Crystal, Space group, System, Functional, Result
ordered Mg₀.₇₅Hg₀.₂₅S, P4̄3m, (331) face, ML-r2SCAN+rVV10, surface energy 0.80 J m-2
R-3m SrCN2(01-12) on P-4m2 AlGaAs2(100) [zincblende (110)], -, -, ML-r2SCAN+rVV10 with HSE06 band edges, valence-band offset (film minus the substrate) -2.48 eV